Estimates for ideal, clean interfaces

compound	functional	remark	work of separation W_sep [J m⁻²]
AuSn(0001) deposited on AgScSe2(0001)	ML-r2SCAN+rVV10	this method failed a lab check: work of separation	1.17
P6/mmm VB2(10-12) on P21/c Ag2SiS3(001)	ML-r2SCAN+rVV10	this method failed a lab check: work of separation	2